ML estimates for real and hypothetical materials:

When a tantalum dopant on a titanium site in NiTi8O18 (C2/m) (in the growth that favours it most) is calculated with ML-r2SCAN with HSE06 band edges (remark: further charges may be stable), the defect formation energy with EF halfway between the VBM and CBM is -0.37 eV.
When molybdenum on the hafnium site in HfMo2O8 (C2/m) (in the growth that favours it most) is calculated with ML-r2SCAN+rVV10 with HSE06 band edges (remark: further charges may be stable), the defect formation energy with EF halfway between the VBM and CBM is 0.31 eV.
We ran ML-r2SCAN with HSE06 band edges on S on Zr's site in La2ZrS5 (Pbam) (in the growth that favours it most) (remark: further charges may be stable) and found that its defect formation energy with EF halfway between the VBM and CBM is 2.07 eV.
We ran ML-r2SCAN+rVV10 with HSE06 band edges on a native tungsten interstitial in HfWSe2S2 (R-3m) (in the growth that favours it most) (remark: further charges may be stable) and found that its defect formation energy with EF halfway between the VBM and CBM is 3.66 eV.
When a vacancy on the selenium sublattice in MgHgZn2Se4 (I-42m) (in the growth that favours it most) is calculated with ML-r2SCAN+rVV10 with HSE06 band edges (remark: further charges may be stable), the defect formation energy with EF halfway between the VBM and CBM is 1.95 eV.
We ran an ML model of the study of a defect (r2SCAN+rVV10, against HSE06's band edges) on interstitial F in Ca3Al2N4 (C2/c) (remark: further charges may be stable) and found that its defect formation energy for a midgap Fermi level, minimized over the allowed atomic chemical potentials is 2.01 eV.
When Mo vacancy in Mo2Se5 (P1) (in the growth that favours it most) is calculated with ML-r2SCAN+rVV10 with HSE06 band edges (remark: further charges may be stable), the defect formation energy with EF halfway between the VBM and CBM is 2.49 eV.
When a mercury dopant on a silver site in Ag2SiSe3 (P21/c) (in the growth that favours it most) is calculated with ML-r2SCAN with HSE06 band edges (remark: further charges may be stable), the defect formation energy with EF halfway between the VBM and CBM is 0.50 eV.